Estimated by a model fitted to DFT

According to estimated r2SCAN, Ru in interstitial configuration carrying total charge +1 in LiTaO3 (rhombohedral) has a diffusion barrier of 1.88 eV. At the surrogate HSE06 level, a complex of the S-on-O substitution and In substituting for La at nearest-neighbour separation in rhombohedral LaAlO3 shows a binding energy for E_F pinned at mid-gap of 0.64 eV. According to ML-HSE06, Mg in place of one Si atom beside substitutional Al on the Si sublattice in zircon, ZrSiO4 has a fixed-charge binding energy for Al_Si(-1) + Mg_Si(-1) → Al_Si–Mg_Si(-2) of -0.08 eV. According to ML-predicted r2SCAN, diffusing Nb interstitials [+3] in diamond has an energy barrier for diffusion (excluding formation) of 2.65 eV. At the ML-estimated HSE06 level, N on Sb's site next to interstitial Mn in zinc-blende GaSb (F-43m) shows a binding energy (positive if they attract) (Fermi level at the valence band's top) of 0.36 eV. At the ML-predicted HSE06 level, Be on the Hf site next to Si substituting for O in monoclinic HfO2 (P21/c) (remark: shallow levels aren't counted) shows a transition level for +6/+4 relative to the VBM of 0.71 eV. According to ML-estimated HSE06, a phosphorus atom occupying a calcium site beside lutetium on the calcium site in fluorite CaF2 (remark: shallow levels aren't counted) has a ε(-2/-3) − E_V of 9 eV. According to ML-predicted HSE06, the interstitial Cu atom carrying total charge -1 in Y2O3 (Ia-3) (bixbyite) has an energy barrier for diffusion (excluding formation) of 1.19 eV. According to estimated HSE06, the S_O-O_i pair in bixbyite In2O3 (Ia-3) has a neutral complex dissociation energy of 0.95 eV. At the surrogate HSE06 level, the K_Si-S_N pair in β-Si3N4 shows a binding energy (positive if they attract) (between neutral defects) of 5.63 eV. According to surrogate r2SCAN, W(i) in charge state +4 in ZnTe (F-43m) (zinc-blende) has a hopping barrier for long-range diffusion of 1.43 eV. According to ML-estimated HSE06, a single F interstitial in the first coordination shell of the W monovacancy in 2H-WS2 (P63/mmc) (remark: shallow levels aren't counted) has a transition level below conduction band (0/-1) of 1.45 eV. At the ML-predicted r2SCAN level, the Pt interstitial carrying total charge +2 in InGaAs2 (P-4m2) (ordered zinc-blende) shows a hopping barrier for long-range diffusion of 0.79 eV. At the estimated HSE06 level, a single K atom replacing Si and Ti occupying one Si site side by side in 4H-SiC shows a complex binding energy for total charge -3 of 0.33 eV. At the ML-HSE06 level, a complex of an interstitial O atom and Y occupying one Ga site at nearest-neighbour separation in β-Ga2O3 shows a binding energy for Y_Ga(0) + O_i(+1) → Y_Ga–O_i(+1) of 0.37 eV. At the estimated r2SCAN level, the +3 state of interstitially diffusing Co in GaN (P63mc) (wurtzite) shows a migration barrier of 2.2 eV. According to surrogate HSE06, Br on the O sublattice immediately neighbouring substitutional Te on the O site in theta-Al2O3 (C2/m) has a binding energy for all-neutral constituents of 0.63 eV. According to ML-estimated r2SCAN, mobile interstitial Mn in charge state +2 in rhombohedral YOF has a migration barrier of 1.36 eV. According to estimated HSE06, one Bi atom in place of a host Si atom with interstitial Li as its nearest neighbour in silicon has a binding energy (positive if they attract) (Fermi level at the conduction band's bottom) of 0.18 eV. At the surrogate HSE06 level, a complex of substitutional C on the N sublattice and a Cu interstitial in h-BN (P63/mmc) shows a binding energy (positive if they attract) (Fermi level at mid-gap) of 2.06 eV. At the ML-predicted HSE06 level, a complex of substitutional aluminum on the germanium sublattice and an extra, interstitial potassium atom in rutile GeO2 shows a fixed-charge binding energy (q = 0) of 0.56 eV. At the surrogate HSE06 level, B on Be's site next to Ga on O's site in wurtzite BeO (remark: shallow levels aren't counted) shows a location of ε(+1/0) above the valence band edge of 3.19 eV. At the ML-predicted HSE06 level, scandium on the gallium site paired with zinc replacing a gallium atom in cubic GaAs shows a binding energy (positive if they attract) (Sc_Ga(0) + Zn_Ga(-1) → Sc_Ga–Zn_Ga(-1)) of 0.01 eV. According to ML-HSE06, a Cl_O substitution beside Ca at a Si site in orthorhombic Si2N2O (remark: shallow levels aren't counted) has a -1/-3 level, VBM-referenced of 5.88 eV. According to ML-HSE06, the nearest-neighbour pair of substitutional B on the Mo site and the Fe-on-Mo substitution in 2H-MoS2 (remark: shallow levels aren't counted) has a transition level above valence band (0/-1) of 0.26 eV. At the surrogate HSE06 level, one C atom in place of a host O atom directly beside substitutional Na on the Sr site in tetragonal SrTiO3 (I4/mcm) shows a binding energy (positive if they attract) (Fermi level at the conduction band's bottom) of -0.34 eV. At the ML-HSE06 level, a nearest-neighbor pair of a Ni interstitial and La on the Si site in hafnon, HfSiO4 (remark: shallow levels aren't counted) shows a 0/-1 level below the conduction band minimum of 3.15 eV. According to ML-predicted HSE06, Mo substituting for Zr paired with interstitial Ni in monoclinic ZrO2 has a defect-pair binding energy for Mo_Zr(+2) + Ni_i(+2) → Mo_Zr–Ni_i(+4) of -0.61 eV. At the ML-estimated HSE06 level, a complex of Sr on the Hf sublattice and a single Ti atom replacing Hf at nearest-neighbour separation in Hf0.5Zr0.5O2 in hafnia's polar orthorhombic form, with Hf and Zr in alternate (001) planes shows a binding energy of the complex formed via Sr_Hf(+1) + Ti_Hf(0) → Sr_Hf–Ti_Hf(+1) of 0.64 eV. According to ML-estimated HSE06, migration of interstitial ruthenium in Ge (Fd-3m) (diamond-cubic, charge 0) has a migration barrier of 0.78 eV. At the ML-estimated r2SCAN level, Re migration by the interstitial mechanism in WSe2 (P63/mmc) (bulk 2H, charge -1) shows a migration barrier of 1.63 eV. At the ML-HSE06 level, the first-neighbour pair formed by one Ti atom in place of a host Al atom and one Cd atom in place of a host Al atom in wurtzite AlN shows a E_B (neutral) of 3.35 eV.